Machine-learning estimates for possibly hypothetical materials (not calculations).

Crystal, Symmetry, Functional, Result
cubic Co2 Mn1 Si1 (110) surface, "Fm-3m, no. 225", ML-r2SCAN, vacuum work function 4.72 eV
Sc4Pd15Mg, Cmmm, ML-r2SCAN, plasma energy ħω_p 3.98 eV